Learned estimates of DFT results (not calculations)

| formula | symmetry | functional | result |
|---|---|---|---|
| CuFeIBr₃ | P1 | ML-r2SCAN+U and HSE06 | electronic permittivity 4.3 |
| Gd3B5O12 | Pmna | ML-r2SCAN | electronic permittivity by r2SCAN 3.6 |
| chalcopyrite LiAlTe₂ | - | ML-r2SCAN and r2SCAN+rVV10 | electronic permittivity 5.6 |
| ZrZn₂Ag₂Hg₂S₇ | Cm | ML-r2SCAN | electronic permittivity by r2SCAN 7.2 |
| Ca3CuSnO6 | C2/c | ML-r2SCAN and HSE06 | electronic permittivity 3.7 |
| V2WO7 | P21 | ML-HSE06, on the structure from r2SCAN+U | electronic permittivity 6.0 |
| Sr₂CaF₆ | Immm | ML-r2SCAN | electronic permittivity by r2SCAN 2.2 |
| Bi2ZnS4 | C2/m | ML-r2SCAN | electronic permittivity by r2SCAN 10 |
| Y2MgGeO6 | R3 | ML-r2SCAN | electronic permittivity by r2SCAN 3.8 |
| ordered Ga₀.₅Al₀.₅F₃ | P312 | ML-r2SCAN | electronic permittivity by r2SCAN 2.1 |
| Ba₂AlNbS₆ | R3̄m | ML-HSE06 | electronic permittivity 8 |
| Rb₄Y₂MnCl₁₂ | R3̄m | ML-HSE06 | electronic permittivity 2.6 |
| Sc₂Hf₃Ir₃Cu₂Sn₂Sb₃ | R3m | ML-r2SCAN | electronic permittivity by r2SCAN 18 |
| Rb2NaBiBr6 | P21/c | ML-HSE06 | electronic permittivity 3.3 |
| AgCdPO4 | I-4 | ML-r2SCAN | electronic permittivity 3.1 |
| Ba₄Ca₇ZnO₁₂ | Cm | ML-HSE06 | electronic permittivity 3.6 |